All results below come from a machine-learned surrogate that estimates what the named method would give; none is a calculation or measurement. Some random noise has been added.

Question: For a complex of a single vanadium adatom and an adsorbed Pd atom at nearest-neighbour separation in WSe$_{2}$ monolayer, what is the binding energy (separated minus paired, all defects neutral) in surrogate HSE06 hybrid DFT? Answer: 1.65 eV.
In surrogate HSE06 hybrid DFT, the binding energy (positive if they attract) (between neutral defects) associated with a fluorine dopant on an arsenic site complexed with a palladium dopant on an aluminum site in B3 AlAs is about 1.1 eV.
In surrogate HSE06 hybrid DFT, the binding energy (neutral pair relative to its separate neutral parts, positive if bound) associated with the 1NN complex of one Sb atom in place of a host W atom with one Co atom adsorbed on the sheet in WSe$_{2}$ monolayer is about 2.7 eV.
The table lists the surrogate HSE06 hybrid DFT binding energy of the complex (neutral pair from neutral constituents, > 0 is attractive) for a Ge vacancy adjacent to substitutional Cr on the Ge site (V_{Ge}–Cr_{Ge}) in α-quartz GeO2 as 3.86 eV.
Evaluating the binding energy (neutral pair from neutral constituents, positive if bound) for the Pt_i-Fe_i associate in GaSb (gallium antimonide) with surrogate HSE06 hybrid DFT gives about 1.3 eV.
Surrogate HSE06 hybrid DFT binding energy E_b (isolated defects minus complex) for neutral pair from neutral constituents for a vacancy–Sc defect pair (Vac_Zr–Sc_Zr) in zirconium silicate (ZrSiO₄) (I4₁/amd, No. 141): -0.17 eV.
The surrogate HSE06 hybrid DFT prediction for the complex binding energy for neutral defects (> 0 is attractive) of the (Cr_i–W_i) defect complex in hexagonal lanthanum sesquioxide is about 2.1 eV.
